Estimates, from a fitted model

# ML-estimated phononic thermal conductivity [W/(m K)]; ML-estimated Debye temperature [kelvin]
Al2 Ba7 S3 Se7 0.91, 208
Bi12 Ce1 Fe4 1.00, 165
As2 Pd4 Ti1 1.32, 231
Lu1 Pt1 Ta1 9.3, 231
YbMg2P2 4.67, 380
La₀.₈₉Fe₃RuSb₁₂.₀₂ 1.49, 300
Cu1 Ge1 Mg1 3.41, 364
Pr0.9Fe4Sb11.97As0.03 1.28, 303
Cu2 Gd6 Hg1 S13 Sn1 1.01, 258
In2 Ni1 Si2 4.23, 318
Mg₀.₁Cd₀.₉S 7.1, 221
In3 Lu3 Mg3 S16 Sn2 2.47, 267
Yb₀.₉₄Fe₃.₄Ru₀.₆Sb₁₂.₀₇ 1.18, 281
Ge1 Pb1 Se2 Te1 0.53, 153
cubic Ca1 Ni5 (F-43m) 9.7, 410
Li₀.₂Zn₀.₉₅Be₀.₀₅As₂ 3.24, 285
AgGeSb 1.72, 196
Cs6 Mn1 Re2 Se6 Te2 0.474, 118
P3 Si1 Sr1 2.69, 353
HgAg2GeTe4 0.400, 151
CoGe₀.₀₅Si₀.₉₅ 7.8, 611
VFe₁.₁As₀.₁Sb₀.₉ 9.2, 347
In3 Ni1 Rb1 S6 1.58, 209
Zr0.7Ti0.3SnS3 1.10, 246
Ti5GaSb2 (I4/mcm) 5.5, 348
Cd1 Lu1 5.2, 210
Ba3 Ga1 Sb3 0.81, 182
CoNb0.0081Ta0.8019Sb (F-43m) 3.00, 329
O2 Tl1 Tm1 2.61, 251
Al2 Eu5 Sb6 1.15, 196
Mn₀.₈Cd₀.₂Te 1.46, 157
Yb₀.₉₄Fe₄Sb₁₀.₈₆₃Au₁.₂₀₇ 1.37, 264